ML estimates for real and hypothetical materials (not calculations).

With ML-r²SCAN, we obtain for AlRu4Pd (F-43m) an energy of formation of 0.0 eV/atom.

Calculations on a-W–Si–Ga–O (14.1 at.% W, 8.4 at.% Si, 7.5 at.% Ga and 70.1 at.% O) with ML-r²SCAN+rVV10 (remark: a learned potential made the glass) yield a density of 4.4 g/cm³.

With ML-r²SCAN+rVV10 with HSE06 band edges, we obtain for a vacancy on the silicon sublattice in Al$_2$SiS (I$\bar{4}$2d) (remark: further charges may be stable) a transition level above valence band (0/-1) of 1.3 eV.

With ML-r²SCAN, we obtain for a (101)-oriented surface of InFeCo$_4$B$_4$W$_5$ (P$\bar{4}$) a work function of 4.6 eV.